Estimates for ideal, clean interfaces

Ni3C(10-14) [R-3c] grown on NbAs2(10-1) [C2/m] by estimated r²SCAN+rVV10 -> separation work 3.1 J m⁻²
P4/mmm TiAl(101) on Pm-3m MgPd(111) by estimated r²SCAN+rVV10 -> separation work 3.14 J m⁻²
Ni(111)/Nb2C(01−12) interface by estimated r²SCAN+rVV10 (remark: this method has passed no lab check, and failed one on pairs that react) -> ideal work of separation (W_sep) 3.77 J m⁻²
Pt3Sn(111)/B-terminated YB2(0001) interface by estimated r²SCAN+rVV10 (remark: this method has passed no lab check, and failed one on pairs that react) -> ideal work of separation (W_sep) 4.01 J m⁻²
Cmmm CdUO4(010) on I4/mmm Ba2ZrS4(001) by estimated r²SCAN+rVV10 -> separation work 0.61 J m⁻²
Zn(0001) [P6_3/mmc] grown on TiIr3(111) [Pm-3m] by estimated r²SCAN+rVV10 -> separation work 3.11 J m⁻²
TiSi2(010) [Fddd] grown on Co(10-11) [P6_3/mmc] by estimated r²SCAN+rVV10 -> separation work 3.59 J m⁻²
KHoS2(10-14) [R-3m] grown on SnS(100) [Pnma] by estimated r²SCAN+rVV10 -> separation work 0.58 J m⁻²
CoSn2(110) [I4/mcm] grown on IrO2(100) [P4_2/mnm] by estimated r²SCAN+rVV10 -> separation work 2.43 J m⁻²
I4/mmm In(001) on I41/a HfGeO4(001) by estimated r²SCAN+rVV10 (remark: this method failed a lab check: work of separation) -> separation work 0.46 J m⁻²
PtS(101) [P4_2/mmc] grown on LaVO4(001) [P2_1/c] by estimated r²SCAN+rVV10 -> separation work 0.71 J m⁻²
TiN(100) [Fm-3m] grown on NbN(10-12) [P-6m2] by estimated r²SCAN+rVV10 -> separation work 3.3 J m⁻²
R-3c Ni3C(11-23) on P63/mmc Co(10-10) by estimated r²SCAN+rVV10 -> separation work 4.2 J m⁻²
P6/mmm SrPd5(10-10) on P4/nmm TaMoN(001) by estimated r²SCAN+rVV10 -> separation work 2.41 J m⁻²
Pb(001)/Ta-terminated tungsten carbide-structured TaN(10−11) interface by estimated r²SCAN+rVV10 (remark: this method has passed no lab check, and failed one on pairs that react) -> ideal work of separation (W_sep) 2.23 J m⁻²
Nb2Se(001) [C2/m] grown on Mo2B(101) [I4/mcm] by estimated r²SCAN+rVV10 -> separation work 2.41 J m⁻²
La10Si8O3(10-10) [P6/mmm] grown on OsAs2(010) [Pnnm] by estimated r²SCAN+rVV10 (remark: this method failed a lab check: work of separation) -> separation work 1.99 J m⁻²
Bi2O3(010) [P2_1/c] grown on HfO2(110) [Fm-3m] by estimated r²SCAN+rVV10 -> separation work 0.86 J m⁻²
BaCO3(100) [Pnma] grown on YCrO3(110) [Pnma] by estimated r²SCAN+rVV10 -> separation work 1.16 J m⁻²
CoGa3(001) [P4_2/mnm] grown on LaSF(001) [P4/nmm] by estimated r²SCAN+rVV10 (remark: this method failed a lab check: work of separation) -> separation work 1.15 J m⁻²
R-3m RbErS2(0001) on P-3m1 CaI2(0001) by estimated r²SCAN+rVV10 -> separation work 0.16 J m⁻²
TiAl3(001) [I4/mmm] grown on Li3TaO4(001) [C2/c] by estimated r²SCAN+rVV10 (remark: this method failed a lab check: work of separation) -> separation work 1.19 J m⁻²
LiPb(11-20) [R-3m] grown on InNbO4(010) [P2/c] by estimated r²SCAN+rVV10 (remark: this method failed a lab check: work of separation) -> separation work 1.2 J m⁻²
YB2(10-11) [P6/mmm] grown on Ti3B4(001) [Immm] by estimated r²SCAN+rVV10 -> separation work 3.07 J m⁻²